Estimates from a network trained on simulations (not calculations).

We ran ML-r2SCAN+rVV10 on CaSn3Te2Se2 in P-3m1 and found that its distance to the next conduction band is 0.35 eV.

When BeBrCl2 in P-1 is calculated with ML-r2SCAN+rVV10, the distance to the next conduction band is 2.97 eV.

We ran ML-r2SCAN+rVV10 on C8H7O3 in P21/c and found that its distance to the next conduction band is 0.00 eV.

When ordered Hg0.75Zn0.25Te in Pmn21 is calculated with ML-r2SCAN+rVV10, the distance to the next conduction band is 0.87 eV.

When Sr5La4V3ClO17 in P4bm is calculated with ML-r2SCAN, the distance to the next conduction band is 0.01 eV.

We ran ML-r2SCAN+rVV10 on NaGaTe2 in I4/mcm and found that its distance to the next conduction band is 2.60 eV.

We ran ML-r2SCAN+rVV10 on Te3H3F3NCsO3S in Pnma and found that its distance to the next conduction band is 0.00 eV.

When RhSb3O9 in C2/c is calculated with ML-r2SCAN, the distance to the next conduction band is 1.10 eV.